Q: What does ML-r2SCAN+rVV10 with HSE06 band edges give for Bi(0001) on BeAl2O4(101) (olivine structure)?
A: The n-type Schottky barrier is 4.97 eV.

Q: What does ML-r2SCAN give for amorphous Ca65Zr26La9 (remark: a learned potential made the glass)?
A: The mass per unit volume is 2.69 g/cm^3.

Q: What does ML-HSE06 give for Zn2TeSe(110) (space group I-42d, tetragonal) (from the bulk band edges)?
A: The ionisation energy is 5.89 eV.

Q: What does ML-r2SCAN+rVV10 give for the (10-2) surface of Sr2Y3Se6 (space group C2/m)?
A: The vacuum work function is 2.69 eV.

Task: estimate the ML-r2SCAN result for a dilute Mo impurity in β-Ti.
Answer: E_sol relative to the pure solute element 0.28 eV

Q: What does ML-r2SCAN give for the (110) surface of Li4P2S7 (space group C2/c) (from the bulk band edges)?
A: The ionisation energy is 6.20 eV.

Task: estimate the ML-HSE06 with spin–orbit coupling result for Zn0.5Cd0.5Te/In0.625Al0.125Ga0.25As on In0.55Ga0.45As(001) (remark: this method failed a lab check).
Answer: valence band offset (Zn0.5Cd0.5Te relative to In0.625Al0.125Ga0.25As) 0.29 eV

Task: estimate the ML-r2SCAN result for PbAs2O4 (space group P2_1/c, monoclinic).
Answer: ε∞ 4.13

Task: estimate the ML-r2SCAN+rVV10 result for GdPbPTe3 (space group Cmcm, orthorhombic) (at T = 300 K).
Answer: monoisotopic lattice thermal conductivity 0.85 W/(m·K)

Task: estimate the ML-r2SCAN+U and HSE06 result for Cr2CoO4 (space group Pm, monoclinic).
Answer: ε(0) 10.3

Q: What does ML-r2SCAN give for InSc6S4 (space group Cmcm, orthorhombic)?
A: The plasma energy ħω_p is 2.36 eV.

Task: estimate the ML-r2SCAN+rVV10 result for AlNbO4(001) [C2/m] on a ZrO2(11-1) [P2_1/c] substrate (remark: this method failed a lab check).
Answer: ideal work of separation 1.61 J/m^2

Task: estimate the ML-r2SCAN+rVV10 result for RhBi11O6F24 (space group P1).
Answer: predicted energy band gap 1.99 eV

Q: What does ML-r2SCAN give for the (10-1) surface of PtGa6 (space group P21/m)?
A: The vacuum work function is 4.32 eV.

Q: What does ML-r2SCAN+rVV10 give for C12H18CuPb6O3 (space group C2, monoclinic)?
A: The hole mass is 3.4 m0.

Task: estimate the ML-HSE06 result for Sn6Nb3Y3O20 (space group P-4, tetragonal).
Answer: ε∞ 5.07